{"formula": "Mg3Sb3Mo10Rh8", "sg": "C2/m", "xc": "ML-r2SCAN", "estimated band gap [eV]": 0.00}
{"formula": "tetragonal PbZr2TiO8", "sg": "I-42m, #121", "xc": "ML-r2SCAN", "estimated band gap [eV]": 2.04}
{"formula": "monoclinic Fr4NaGaTe4", "sg": "P21, #4", "xc": "ML-r2SCAN+rVV10", "estimated band gap [eV]": 1.97}
{"formula": "orthorhombic NH4VO2(HAsO4)", "sg": "Pca21, #29", "xc": "ML-r2SCAN+rVV10", "estimated band gap [eV]": 3.01}
{"formula": "orthorhombic Mg3Zn3In2C6N14", "sg": "Pmmn, #59", "xc": "ML-r2SCAN+rVV10", "estimated band gap [eV]": 2.60}
{"formula": "triclinic Mg5Cr8Fe4SnO24", "sg": "P1, #1", "xc": "ML-r2SCAN+U", "estimated band gap [eV]": 1.81}
{"formula": "rhombohedral Al2SiC", "sg": "R3m, #160", "xc": "ML-r2SCAN", "estimated band gap [eV]": 0.00}
{"formula": "rhombohedral Ni4Te3SeS4", "sg": "R3, #146", "xc": "ML-r2SCAN", "estimated band gap [eV]": 0.00}